A fitted model's guesses for known or invented materials (not calculations):

Task: estimate the ML-r²SCAN+rVV10 result for Zn6N3IBr2 (space group P-3m1, #164).
Answer: electron effective mass 0.209 m_e